Machine-learning estimates, not calculations

monoclinic HfO2, Ti replacing a Hf atom paired with a H atom at an interstitial site
functional: ML-HSE06
remark: shallow levels aren't counted
ε(-2/-3) referenced to the valence band edge: 5.58 eV